Machine-learning estimates, not calculations

P63mc CdSe(10-10) on Pnma MgB4(100) by ML-predicted r2SCAN+rVV10 => interfacial work of separation 0.87 J m⁻²
TmIn3 (110) on top of Cu2SiS3 (010) by ML-predicted r2SCAN+rVV10 (remark: this method failed a lab check: work of separation) => interfacial work of separation 1.27 J m⁻²
TaC (100) on top of Ta5B6 (010) by ML-predicted r2SCAN+rVV10 => interfacial work of separation 5.2 J m⁻²
Pnma HfSi(001) on Fm-3m LiCl(100) by ML-predicted r2SCAN+rVV10 (remark: this method failed a lab check: work of separation) => interfacial work of separation 0.79 J m⁻²
Ti5Si4 (001) on top of Ni3C (10-14) by ML-predicted r2SCAN+rVV10 => interfacial work of separation 4.82 J m⁻²
Im-3m Nb(110) on Fd-3m C(111) by ML-predicted r2SCAN+rVV10 (remark: this method failed a lab check: work of separation) => interfacial work of separation 5.86 J m⁻²
Fm-3m Au(110) on P4/mmm MnIr(110) by ML-predicted r2SCAN+rVV10 => interfacial work of separation 3.26 J m⁻²
Fe (110) on top of Zr2N2S (0001) by ML-predicted r2SCAN+rVV10 (remark: this method failed a lab check: work of separation) => interfacial work of separation 3.05 J m⁻²
P4/nmm PrOBr(001) on Fm-3m CaSe(100) by ML-predicted r2SCAN+rVV10 => interfacial work of separation 0.53 J m⁻²
Ag (111) on top of ZrMo2 (110) by ML-predicted r2SCAN+rVV10 => interfacial work of separation 2.83 J m⁻²
ThGe (100) on top of YF3 (010) by ML-predicted r2SCAN+rVV10 (remark: this method failed a lab check: work of separation) => interfacial work of separation 0.67 J m⁻²
ZrB2 (0001) on top of Hf3AlN (021) by ML-predicted r2SCAN+rVV10 => interfacial work of separation 6.51 J m⁻²
V2GaC (10-10) on top of Sn (100) by ML-predicted r2SCAN+rVV10 => interfacial work of separation 1.47 J m⁻²
FeCo (110) on top of Fe (111) by ML-predicted r2SCAN+rVV10 => interfacial work of separation 4.38 J m⁻²
ZnAl2Se4 (100) on top of cubic ZnS (110) by ML-predicted r2SCAN+rVV10 => interfacial work of separation 0.19 J m⁻²
AuSn (10-11) on top of Nb3B2 (110) by ML-predicted r2SCAN+rVV10 => interfacial work of separation 3.09 J m⁻²
YCo5 (11-21) on top of Al (110) by ML-predicted r2SCAN+rVV10 => interfacial work of separation 3.73 J m⁻²
Ti3SiC2 (0001) on top of Cu2WS4 (001) by ML-predicted r2SCAN+rVV10 (remark: this method failed a lab check: work of separation) => interfacial work of separation 2.71 J m⁻²
Cmcm NaAlF4(010) on P-3m1 SrMg2N2(0001) by ML-predicted r2SCAN+rVV10 => interfacial work of separation 0.31 J m⁻²
InAs (110) on top of PbSe (100) by ML-predicted r2SCAN+rVV10 => interfacial work of separation 0.32 J m⁻²
V8N (110) on top of KNbO3 (010) by ML-predicted r2SCAN+rVV10 (remark: this method failed a lab check: work of separation) => interfacial work of separation 2.24 J m⁻²
ScAl3 (110) on top of Cr5B3 (001) by ML-predicted r2SCAN+rVV10 => interfacial work of separation 4.13 J m⁻²
WN (10-10) on top of Nb (110) by ML-predicted r2SCAN+rVV10 => interfacial work of separation 4.13 J m⁻²
CaHCl (001) on top of BiCuS2 (001) by ML-predicted r2SCAN+rVV10 => interfacial work of separation 0.29 J m⁻²